| compound | space group | case | theory | specific surface energy [J/m²] |
|---|---|---|---|---|
| rhombohedral KS4Sc3 (10-11) surface | R-3m | - | ML-r²SCAN | 0.7 |
| K6VBi3Pb4F26 | C2/m | (10-1) surface | ML-r²SCAN | 0.3 |